Properties predicted by machine learning for real and hypothetical materials (not simulated directly)

ML-r2SCAN+rVV10 run on ZnF2(100)/BiFeO3(11-20) interface (remark: this method failed a lab check) finished: work of separation = 1.9 J/m²
ML-r2SCAN+rVV10 run on F-43m AlP(110) on R-3m BaGeF6(01-12) (remark: this method failed a lab check) finished: work of separation = 0.7 J/m²
ML-r2SCAN+rVV10 run on RbF(100)/In(101) interface (remark: this method failed a lab check) finished: work of separation = 0.3 J/m²
ML-r2SCAN+rVV10 run on ZrN(100)/Si(111) interface, fit 2 (remark: this method failed a lab check) finished: work of separation = 2.1 J/m²
ML-r2SCAN+rVV10 run on TeO3(01-12)/tetragonal HfO2(001) interface (remark: this method failed a lab check) finished: work of separation = 2.2 J/m²
ML-r2SCAN+rVV10 run on Ta2Te3(20-1)/InGaO3(10-12) interface (remark: this method failed a lab check) finished: work of separation = 0.4 J/m²
ML-r2SCAN+rVV10 run on Si2CN4(100)/SiGe(110) interface (remark: this method failed a lab check) finished: work of separation = 1.5 J/m²
ML-r2SCAN+rVV10 run on F-43m LuNiSb(110) on P63/mmc InGaO3(11-20) (remark: this method failed a lab check) finished: work of separation = 2.1 J/m²
ML-r2SCAN+rVV10 run on Na3AgO2(011)/SrTiN2(001) interface (remark: this method failed a lab check) finished: work of separation = 1.1 J/m²
ML-r2SCAN+rVV10 run on HfN(100)/As2Te3(001) interface (remark: this method failed a lab check) finished: work of separation = 1.7 J/m²
ML-r2SCAN+rVV10 run on Ba2ZrS4(001)/cubic CdS(110) interface (remark: this method failed a lab check) finished: work of separation = 0.6 J/m²
ML-r2SCAN+rVV10 run on P-3m1 PtSe2(0001) on Im-3m Fe(100) (remark: this method failed a lab check) finished: work of separation = 1.8 J/m²